Estimates for ideal, clean interfaces

crystal & theory & remark & work of separation [J/m²] \\
\hline
rhombohedral MoB$_{2}$ (10$\bar{1}$4) on a cubic Li$_{3}$Sb (111) substrate & ML-r²SCAN+rVV10 & this method failed a lab check: work of separation & 1.53 \\
CaCO$_{3}$ (10$\bar{1}$4) covered by Ag (001) & ML-r²SCAN+rVV10 & this method failed a lab check: a work of adhesion's change between two substrates & 0.53 \\
cubic RbF (100) on an orthorhombic RuSb$_{2}$ (010) substrate & ML-r²SCAN+rVV10 & - & 0.23 \\
CaCO$_{3}$ (10$\bar{1}$4) covered by Cu$_{3}$Au (111) & ML-r²SCAN+rVV10 & this method failed a lab check: a work of adhesion's change between two substrates & 0.64 \\
I41/amd Mo2N(001) on Immm Na2PtO2(010) & ML-r²SCAN+rVV10 & this method failed a lab check: work of separation & 2.09 \\
CuAu(101) on Sb2O3(100) (valentinite structure) & ML-r²SCAN+rVV10 & this method failed a lab check: a work of adhesion's change between two substrates & 0.47 \\
C15 ZrW$_{2}$ (110) on an orthorhombic Na$_{2}$PtO$_{2}$ (011) substrate & ML-r²SCAN+rVV10 & this method failed a lab check: work of separation & 1.45 \\
tetragonal SnF$_{4}$ (001) on a hexagonal KSnAs (10$\bar{1}$0) substrate & ML-r²SCAN+rVV10 & - & 0.74 \\